compound & theory & remark & n-type barrier height [eV] \\
\hline
fcc Pd(111) contact on chalcopyrite AgAlTe2(101) & ML-r2SCAN+rVV10 with HSE06 band edges & this method failed a lab check & 1.24 \\